Machine-learning estimates, not calculations

{"formula": "monoclinic HfO2", "sg": "P21/c", "case": "Nb on Hf's site next to Re on Hf's site", "xc": "ML-predicted HSE06", "remark": "shallow levels aren't counted", "-1/-2 charge-state transition energy above the VBM [eV]": 4.97}